| crystal | symmetry | case | functional | result |
|---|---|---|---|---|
| hexagonal GaCu(0001) slab | P6₃/mmc | - | an ML model of the study of adsorption in HSE06 (starting from r2SCAN's structures) | HSE06 ΔE_ads(H) 0.02 eV |
| monoclinic Zr₃La₂Si₄(010) slab | P2₁/c | - | ML-RPBE | H adsorption energy (RPBE) -0.69 eV |
| rhombohedral Au₁₀Pd₃Ni₃Cu₂₂Y₂(101̄7) slab | R3m | - | ML-RPBE | O adsorption energy (RPBE) -0.12 eV |
| orthorhombic Gd₄Te₃Se₃(001) slab | P2₁2₁2 | - | ML-RPBE | DFT-RPBE CH₃ adsorption energy 1.06 eV |
| tetragonal Th₂SiC(312) slab | I4̄2d | - | ML-RPBE | DFT-RPBE CH₃ adsorption energy 0.11 eV |
| hexagonal La₆InGe₇Ru₂Au₃(101̄1) slab | P6̄m2 | - | ML-r2SCAN | E_ad of O using r²SCAN -1.66 eV |
| tetragonal ZnMnHf₂(112) slab | P4/mmm | - | ML-r2SCAN | CO adsorption energy (r2SCAN) -2.98 eV |
| Ti2N | I4/mmm | (110) surface | ML-RPBE | H adsorption energy (RPBE) -0.98 eV |
| monoclinic Zn₂Ni₃Hf(113̄) slab | C2/m | - | ML-r2SCAN | E_ad of F using r²SCAN -1.92 eV |
| cubic scandium monophosphide(100) slab | Fm3̄m | - | ML-RPBE | DFT-RPBE OH adsorption energy 0.20 eV |
| tetragonal Al₂ZnPd₉(001) slab | P4/mmm | - | ML-r2SCAN | E_ad of O using r²SCAN 0.98 eV |
| orthorhombic Nb₃ZrPu₂S₄O₆(001) slab | Pmma | - | ML-RPBE | O adsorption energy (RPBE) 0.50 eV |
| hexagonal Ga₂Ca₂Br(202̄1) slab | P6₃/mmc | - | an ML model of the study of adsorption in HSE06+D4 (starting from r2SCAN's structures) | E_ads(S) from HSE06+D4 -2.36 eV |
| SrCa(O2)2 | C2 | (10-1) surface | ML-RPBE | O adsorption energy (RPBE) 2.31 eV |
| cubic VHf₃N₄(100) slab | Pm3̄m | - | ML-r2SCAN | E_ad of H using r²SCAN -0.47 eV |
| orthorhombic TiRb₂As₂(110) slab | Ibam | - | ML-RPBE | H adsorption energy (RPBE) 0.49 eV |
| trigonal BiFe₃Ta₃Sb₂(011̄1) slab | P3m1 | - | an ML model of the study of adsorption in HSE06+D4 (starting from r2SCAN+rVV10's structures) | E_ads(S) from HSE06+D4 -2.99 eV |
| monoclinic Ba₅Rh₂(201̄) slab | C2/c | - | ML-RPBE | DFT-RPBE CO adsorption energy -1.49 eV |
| hexagonal Ti₁₃Mn₃Ca₅(101̄1) slab | P6₃/m | - | an ML model of the study of adsorption in HSE06+D4 (starting from r2SCAN+rVV10's structures) | HSE06-D4 adsorption energy of CO -3.52 eV |
| orthorhombic Sn₂Pt₃(010) slab | Ibam | - | an ML model of the study of adsorption in HSE06 (starting from r2SCAN's structures) | HSE06 ΔE_ads(H) -0.51 eV |
| tetragonal AlBiSb₂(114) slab | P4̄m2 | - | an ML model of the study of adsorption in HSE06 (starting from r2SCAN+rVV10's structures) | HSE06 ΔE_ads(S) -0.45 eV |
| hexagonal SnNb₂B(0001) slab | P6₃/mmc | - | ML-RPBE | H adsorption energy (RPBE) -1.07 eV |
| MnPd2Pt | P4/mmm | (001) surface | ML-RPBE | DFT-RPBE CO adsorption energy -1.35 eV |
| SrMg6Ge2 | P4/mmm | (113) surface | ML-r2SCAN | E_ad of S using r²SCAN -2.32 eV |
| tetragonal In₈Co₄Tb(100) slab | I4/mmm | - | ML-RPBE | H adsorption energy (RPBE) -0.39 eV |
| trigonal Zn₆Ti₃Mg₂₆(101̄2) slab | P3̄1m | - | ML-RPBE | O adsorption energy (RPBE) -2.23 eV |
| tetragonal Sn₃Al₃LaCa(111) slab | P4/m | - | an ML model of the study of adsorption in HSE06 (starting from r2SCAN's structures) | HSE06 ΔE_ads(F) -1.90 eV |
| MgZr4In5 | P4/mmm | (113) surface | ML-RPBE | H adsorption energy (RPBE) -0.69 eV |
| tetragonal Pd₂SrAs₂(001) slab | P4/mmm | - | an ML model of the study of adsorption in HSE06+D4 (starting from r2SCAN's structures) | HSE06-D4 adsorption energy of CO -0.73 eV |
| tetragonal Ta₄As₃Te₆S₈(100) slab | P4̄m2 | - | ML-r2SCAN | E_ad of H using r²SCAN -0.06 eV |
| Pd4GeP | Pnma | (114) surface | an ML model of the study of adsorption in HSE06+D4 (starting from r2SCAN's structures) | E_ads(S) from HSE06+D4 -1.13 eV |
| rhombohedral La₄Se₃S(011̄8) slab | R3̄m | - | an ML model of the study of adsorption in HSE06+D4 (starting from r2SCAN's structures) | E_ads(H) from HSE06+D4 -0.18 eV |